ML estimates for known or invented materials:

Calculations on Cr2VSe9 (space group P21/m) with ML-r2SCAN+D4 yield a shear modulus μ of 21 GPa.
Calculations on a SrTi electrode on a-HfSiO4 with ML-r²SCAN (remark: a learned potential made the glass; this method failed a lab check) yield an effective workfunction Φ_eff of 3.6 eV.